Machine-learning estimates, not calculations

Crystal  Method  Remark  Result
Nb2B3(010) with a MnSb(10-11) overlayer  surrogate r²SCAN+rVV10  -  work per unit area to separate the interface into two free surfaces 3.1 J/m2
Pnma PbBr2(101) on C2/c Nb2O5(001)  surrogate r²SCAN+rVV10  -  work per unit area to separate the interface into two free surfaces 0.45 J/m2
RbHoO2(10-14) with a Ca(111) overlayer  surrogate r²SCAN+rVV10  this method failed a lab check: work of separation  work per unit area to separate the interface into two free surfaces 1.01 J/m2
trigonal La2O3(0001) with a Rh2P(111) overlayer  surrogate r²SCAN+rVV10  this method failed a lab check: work of separation  work per unit area to separate the interface into two free surfaces 1.4 J/m2
Y2Ti2O7(110) with a Sr2GeSe4(100) overlayer  surrogate r²SCAN+rVV10  -  work per unit area to separate the interface into two free surfaces 0.83 J/m2
NaMgF3(010) with a tetragonal GeO2(100) overlayer  surrogate r²SCAN+rVV10  -  work per unit area to separate the interface into two free surfaces 0.39 J/m2
Pm-3m ZrRu(110) on R-3m SmSI(0001)  surrogate r²SCAN+rVV10  this method failed a lab check: work of separation  work per unit area to separate the interface into two free surfaces 0.96 J/m2
LiF(100) with a Bi2TeO5(100) overlayer  surrogate r²SCAN+rVV10  -  work per unit area to separate the interface into two free surfaces 0.35 J/m2
P63/mmc Ti(0001) on Imm2 Cu2SnTe3(101)  surrogate r²SCAN+rVV10  -  work per unit area to separate the interface into two free surfaces 2.61 J/m2
C2/c Ta2O5(100) on P-3m1 ZrS2(0001)  surrogate r²SCAN+rVV10  -  work per unit area to separate the interface into two free surfaces 0.28 J/m2
SiS2(010) with a LaScO3(001) overlayer  surrogate r²SCAN+rVV10  -  work per unit area to separate the interface into two free surfaces 0.33 J/m2
WB(001) with a TaSi2(10-10) overlayer  surrogate r²SCAN+rVV10  -  work per unit area to separate the interface into two free surfaces 3.51 J/m2
R-3m PdCoO2(01-15) on R-3m LaCuO2(01-12)  surrogate r²SCAN+rVV10  this method failed a lab check: work of separation  work per unit area to separate the interface into two free surfaces 1.25 J/m2
LaInO3(100) with a TaN(10-10) (P-6m2) overlayer  surrogate r²SCAN+rVV10  this method failed a lab check: work of separation  work per unit area to separate the interface into two free surfaces 1.58 J/m2
Ca(001) coating on NaCl(001) (rock salt type)  surrogate r²SCAN+rVV10  this method failed a lab check: a work of adhesion's change between two substrates  reversible work per unit area to separate the interface into two free surfaces 0.23 J/m2
MgI2(0001) with a Rb2SnCl6(111) overlayer  surrogate r²SCAN+rVV10  -  work per unit area to separate the interface into two free surfaces 0.21 J/m2
SrCaGe(100) with a ThRh3(111) overlayer  surrogate r²SCAN+rVV10  this method failed a lab check: work of separation  work per unit area to separate the interface into two free surfaces 1.76 J/m2
Ga3PO7(11-20) with a Mo3Si(111) overlayer  surrogate r²SCAN+rVV10  this method failed a lab check: work of separation  work per unit area to separate the interface into two free surfaces 3.11 J/m2
I4/m Zr5Te4(110) on Fm-3m Pb(100)  surrogate r²SCAN+rVV10  -  work per unit area to separate the interface into two free surfaces 0.73 J/m2
6H SiC(0001)A with a Ta3AlC2(0001) overlayer  surrogate r²SCAN+rVV10  this method failed a lab check: work of separation  work per unit area to separate the interface into two free surfaces 5.17 J/m2
AuBr(001) with a ZnSe2(100) overlayer  surrogate r²SCAN+rVV10  -  work per unit area to separate the interface into two free surfaces 0.22 J/m2
Ti3AlC(100) with a Ni3P(110) overlayer  surrogate r²SCAN+rVV10  -  work per unit area to separate the interface into two free surfaces 3.84 J/m2
4H SiC(0001)B with a trigonal La2O3(0001) overlayer  surrogate r²SCAN+rVV10  -  work per unit area to separate the interface into two free surfaces 1.97 J/m2
SrHg(100) with a TaO2(100) overlayer  surrogate r²SCAN+rVV10  -  work per unit area to separate the interface into two free surfaces 1.73 J/m2